Q: What does ML-r2SCAN+rVV10 give for the (110) surface of MgHgTe2 in I-42d (from the bulk band edges)?
A: The E_vac − E_VBM is 5.6 eV.

Task: estimate the ML-HSE result for CsGdZnSe3(010) surface in Cmcm, no. 63 (from the bulk band edges).
Answer: E_vac − E_VBM 3.5 eV